Estimated by a model fitted to DFT

Pm-3m TmMg(100) on a Pnma CsPbBr3(010) substrate was studied in ML-estimated r2SCAN+rVV10 (remark: this method failed a lab check: work of separation), where its work of separation equals 1.8 J/m².
Within ML-estimated r2SCAN+rVV10, P2/c InNbO4(010) on P41212 SiO2(001) is found to have a work of separation of 2.7 J/m².
P213 PtAl(100) on a P63/mmc VP(10-10) substrate was studied in ML-estimated r2SCAN+rVV10, where its work of separation equals 2.2 J/m².
Within ML-estimated r2SCAN+rVV10, Cmcm Gd3NbO7(010) on a R-3m RbLaO2(10-14) substrate is found to have a work of separation of 1.2 J/m².
Within ML-estimated r2SCAN+rVV10, Fm-3m ThSe(100) on I-42d MgSiAs2(001) (remark: this method failed a lab check: work of separation) is found to have a work of separation of 1.2 J/m².
Within ML-estimated r2SCAN+rVV10, P4/nmm ZrSiSe(001) on an I4/mcm Pt3Ge(112) substrate is found to have a work of separation of 1.1 J/m².
Within ML-estimated r2SCAN+rVV10, I4/m Hf5Te4(110) on a Pm-3m PrCd(100) substrate is found to have a work of separation of 1.6 J/m².
P63/mmc Zr2InN(0001) on Pnma MoGe2(001) was studied in ML-estimated r2SCAN+rVV10, where its work of separation equals 3.9 J/m².